Surrogate-model predictions

According to ML-r²SCAN+rVV10, hexagonal Mg (10$\bar{1}$0)/cubic LaRh$_{2}$ (110) has a W$_{sep}$ of 2.5 J m-2.
According to ML-r²SCAN+rVV10, fcc Pd (111)/rhombohedral BaNiF$_{6}$ (11$\bar{2}$0) (remark: this method failed a lab check: work of separation) has a W$_{sep}$ of 1.12 J m-2.
At the ML-r²SCAN+rVV10 level, cubic TmMg (100)/tetragonal HfO$_{2}$ (001) (remark: this method failed a lab check: work of separation) shows a W$_{sep}$ of 2.72 J m-2.
At the ML-r²SCAN+rVV10 level, orthorhombic Ca$_{3}$AsN (110)/fluorite CaF$_{2}$ (111) shows a W$_{sep}$ of 0.5 J m-2.